A fitted model's guesses for known or invented materials.

* Ta₈As(100) surface [#139]: ML-r²SCAN surface energy 2.4 J/m2
* tetragonal BaO₂(001)/matlockite-type PbBrF(001): ML-r2SCAN+rVV10 (remark: this method failed a lab check) work of separation 0.3 J/m²
* Cd₂AlVO₆ [#35]: ML-r2SCAN and HSE06 static dielectric constant 16
* orthorhombic Mo₂C(101)/monoclinic La₂Si₂O₇(011): ML-r2SCAN+rVV10 (remark: this method failed a lab check) work of separation 1.5 J/m²
* Ba₉Mn₇O₂₀ [#15]: ML-r²SCAN shear modulus 52 GPa
* junction between AlAs₁₋ₓSbₓ (x = 0.9375) and AlAs₁₋ₓSbₓ (x = 0.5) on a (001) GaSb substrate: ML-HSE06 + spin-orbit coupling (remark: this method failed a lab check) electron barrier from the first layer into the second -0.3 eV
* Ti₃Ni₃PtAlGe₄ [#6]: ML-r²SCAN bulk modulus 157 GPa
* Tl2Co(SeO4)2·6H2O [P21/c], (010) surface: ML-RPBE adsorption energy of H by RPBE 0.6 eV
* IrH₄CuPO₄·H₂O [#14]: ML-r2SCAN+rVV10 estimated band gap 1.0 eV
* Mo host with Mg solute at T = 600 K: ML-r²SCAN free energy of segregation to grain boundaries -0.5 eV
* rhombohedral Ba₃As₂O₈(011̄2)/orthorhombic BaTiO₃(010): ML-r2SCAN+rVV10 with HSE06 band edges valence offset (film less substrate) -0.5 eV
* Cu8Si3GeO16 [Pnma]: ML-r²SCAN bulk modulus 105 GPa
* Mn3Cr8GeS16 [R3m]: ML-r²SCAN shear modulus 33 GPa
* Rb2K3NaI6 [C2/m]: ML-r2SCAN+rVV10 (remark: without LO-TO splitting) highest zone-center phonon 138 cm-1
* single-layer α-In₂Se₃ (octahedral In down)/graphite interface: ML-r2SCAN+rVV10 unrelaxed work of separation 0.3 J/m²
* junction between Si₀.₀₆₂₅Ge₀.₈₇₅Sn₀.₀₆₂₅ and InₓGa₁₋ₓAs (x = 0.5625) on a (001) GaAs substrate: ML-HSE06 + spin-orbit coupling (remark: this method failed a lab check) electron barrier from the first layer into the second -0.3 eV